Estimated by a model fitted to DFT

Compound	Space group	System	Method	Binding energy (positive if they attract) (Li_Al(0) + v_La(-3) → Li_Al–v_La(-3)) [eV]
rhombohedral LaAlO3	R-3c	Li–vacancy complex (Li_{Al}–V_{La})	ML-predicted DFT-HSE06	0.72